Estimated by a model fitted to DFT

Within ML-estimated HSE06, Ca substituting for Hf with one Ca atom in place of a host Hf atom as its nearest neighbour in m-HfO2 is found to have a binding energy (positive if they attract) (Fermi level at the host's own trapped hole's level) of 0.81 eV.
A vacancy on the Al sublattice immediately neighbouring Fe at a site normally held by Al in α-Al2O3 was studied in ML-predicted HSE06, where its neutral binding energy equals 1.02 eV.
Within ML-predicted HSE06, a defect pair of a nickel dopant on a carbon site and a vanadium dopant on a silicon site in 4H-SiC is found to have an E_bind for Fermi energy at the conduction band edge (energy cost of separating the pair) of 0.25 eV.
The Ba-on-Zn substitution adjacent to the O-on-Zn substitution in InGaZnO4 in P2/m (an ordered alloy) was studied in surrogate HSE06, where its binding energy for Ba_Zn(0) + O_Zn(+1) → Ba_Zn–O_Zn(+1) equals 1.06 eV.
A complex of substitutional Be on the Mg sublattice and F replacing an O atom in MgO in Fm-3m was studied in ML-estimated HSE06, where its pair binding energy at total charge 0 equals 1.11 eV.